# Predictions of a model fitted to DFT for known or invented materials (not calculations)

Ga1 La2 Sn1 Zn2 (Cm, no. 8) / ML-r2SCAN meta-GGA / maximum plasma frequency: 2.89 eV
Hf2Ta2VGe9 (P-3m1) / ML-r2SCAN meta-GGA / maximum plasma frequency: 3.29 eV
Al2 Ca1 Ga2 Hf1 (P-3m1, no. 164) / ML-r2SCAN meta-GGA / maximum plasma frequency: 4.86 eV
Ti5Ni3Ir2Ru5Au5 (P4/mmm) / ML-r2SCAN meta-GGA / maximum plasma frequency: 3.88 eV